Compound, Space group, System, Theory, Remark, Result
Ta with Li in solid solution (800 K), -, -, ML-r²SCAN, -, grain boundary segregation free energy -0.89 eV
BaBe2Ge2B2S10, P-1, -, ML-r²SCAN, -, ε(0) 9.3
monoclinic KCr2CuSn2S8, "Cm, no. 8", (13-1) slab, ML-r²SCAN, -, E_vac − E_VBM 4.96 eV
Ti2NiAs, P4/m, -, ML-r2SCAN+rVV10, -, compression modulus 161 GPa
single-layer Bi2Te3 in contact with VS2, -, -, ML-r2SCAN+rVV10 with HSE06 band edges, this method failed a lab check, n-type barrier height 0.26 eV
tetragonal CaNiRhCd2, "I-4m2, no. 119", -, ML-r²SCAN, -, formation energy from the elements -0.17 eV/atom
Mn3Si on diamond(110), -, -, ML-r2SCAN with HSE06 band edges, this method failed a lab check, n-type barrier height 4.18 eV
rhombohedral Hf12Zr3Ti4MnTc, "R-3m, no. 166", -, ML-r²SCAN, -, predicted band gap 0.00 eV
tetragonal Li2BeSnTe4, "I-42m, no. 121", evaluated at temperature T = 300 K, ML-r2SCAN+rVV10, -, κ_lat without phonon-isotope scattering 7.1 W m-1 K-1
"amorphous SiO2/HfO2 with a mixed-oxide dipole layer (75% B, 25% Al)", -, -, ML-r²SCAN, a learned potential made the glass; this method failed a lab check; the HfO2 is largely crystalline, threshold-voltage change (ΔV_TH) -0.107 V
Pmc21 AlGaN2(010) [wurtzite (10-10)] on Ia-3 Sc2O3(110), -, -, ML-r2SCAN+rVV10, this method failed a lab check, W_sep 1.75 J m-2
orthorhombic Y2Co3Si5, "Ibam, no. 72", (101) slab, ML-r²SCAN, -, vacuum work function 4.12 eV
orthorhombic SrGa2O4, "Pnma, no. 62", Sr_Ga, ML-HSE06, further charges may be stable, (0/-1) charge transition level above the VBM 0.86 eV
trigonal Mg6Ir2Mn, "P-3m1, no. 164", "pair of Ir_Mn and Mn_Ir antisite defects, charge: 0", ML-r²SCAN, -, formation energy of a close antisite pair 0.36 eV
K(110) in contact with CaF2(111) (fluorite type), -, -, ML-r2SCAN+rVV10 with HSE06 band edges, -, n-type barrier height 1.55 eV
largely disordered Zr3Pb on amorphous ZrO2, -, -, ML-r²SCAN, a learned potential made the glass, unrelaxed work of adhesion 3.69 J m-2